Machine-learning estimates for materials that may not exist (not simulated directly).

Calculations on Al on Hf's site in AgHfF5 (Cmce) with ML-HSE06 (remark: further charges may be stable) yield a charge-state transition level (−1/0) referenced to the VBM of 1.14 eV. With ML-r2SCAN+rVV10 with HSE06 band edges, we obtain for NbAu$_{2}$(10$\bar{1}$0) [P6/mmm]/Cu$_{2}$HgSiS$_{4}$(010) [Pmn2$_{1}$] (remark: this method failed a lab check) a Schottky barrier Φ$_{n}$ of 0.74 eV. With ML-HSE06 + SOC, we obtain for the In$_{0.25}$Ga$_{0.75}$As$_{0.75}$Sb$_{0.25}$/Zn$_{0.375}$Cd$_{0.0625}$Mg$_{0.5625}$Se$_{0.8125}$Te$_{0.1875}$ heterojunction (substrate: GaSb(001)) (remark: this method failed a lab check) a CBO (Zn$_{0.375}$Cd$_{0.0625}$Mg$_{0.5625}$Se$_{0.8125}$Te$_{0.1875}$ − In$_{0.25}$Ga$_{0.75}$As$_{0.75}$Sb$_{0.25}$) of 0.85 eV. Calculations on Na$_{2}$CdInGeAsSe$_{4}$ (P3) with ML-r2SCAN and r2SCAN+rVV10 yield a static dielectric constant of 10.9. With ML-HSE06, we obtain for a (1 0 0) slab of Cs$_{18}$CrAs$_{14}$O$_{4}$I$_{10}$ (P1) (from the bulk band edges) an ionization potential of 3.80 eV. Calculations on Y$_{0.9}$Sc$_{0.1}$O$_{1.5}$ on Si with ML-r2SCAN with hybrid band edges (remark: a learned potential made the glass; this method failed a lab check) yield a ΔE$_{c}$ (barrier for electrons) of 1.64 eV. With ML-r2SCAN, we obtain for Ba$_{3}$MgCa$_{4}$Si$_{4}$ (Pm) a G of 22.2 GPa. Calculations on MgLaPTe (R3m) with ML-r2SCAN+rVV10 yield a bulk modulus K of 56 GPa. With ML-HSE06 + SOC, we obtain for the In$_{0.0625}$Al$_{0.5}$Ga$_{0.4375}$N/Al$_{0.9375}$In$_{0.0625}$N heterojunction (substrate: GaN(0001)) (remark: this method failed a lab check) a CBO (In$_{0.0625}$Al$_{0.9375}$N − In$_{0.0625}$Al$_{0.5}$Ga$_{0.4375}$N) of 0.62 eV. Calculations on Ga$_{7}$BN$_{8}$ (Cm) with ML-r2SCAN+rVV10 (remark: without LO-TO splitting) yield a maximum zone-center phonon frequency (no LO-TO splitting) of 782 cm^-1. Calculations on Mg$_{3}$Ga (Pmmn) with ML-r2SCAN yield a G of 22.2 GPa. With ML-r2SCAN with HSE06 band edges, we obtain for a Cl-for-O substitution (Cl$_{\mathrm{O}}$) in LaBO$_{3}$ (P2$_{1}$/m) (remark: further charges may be stable) a charge-state transition level (−1/0) referenced to the VBM of 4.49 eV. Calculations on a (1 0 1) slab of V$_{4}$CrAl (C2/m) with ML-r2SCAN yield a work function φ of 3.95 eV. Calculations on a (2 2 1) slab of TaMo$_{5}$ (Cmmm) with an ML model of the study of adsorption in HSE06+D4 (starting from r2SCAN's structures) yield an energy of adsorption of CO from the D4-corrected HSE06 hybrid functional of -2.38 eV. With ML-HSE06 + SOC, we obtain for the Mg$_{0.5}$Hg$_{0.5}$S/In$_{0.4375}$Al$_{0.1875}$Ga$_{0.375}$As$_{0.375}$P$_{0.625}$ heterojunction (substrate: InP(001)) (remark: this method failed a lab check) a CBO (In$_{0.4375}$Al$_{0.1875}$Ga$_{0.375}$As$_{0.375}$P$_{0.625}$ − Hg$_{0.5}$Mg$_{0.5}$S) of 0.49 eV. With ML-r2SCAN with HSE06's shift, we obtain for amorphous 95.8HfO$_{2}$–4.2La$_{2}$O$_{3}$ (mol%) (remark: a learned potential made the glass; this method failed a lab check) an estimated optical band gap E$_{g}$ from the Tauc plot of 5.50 eV.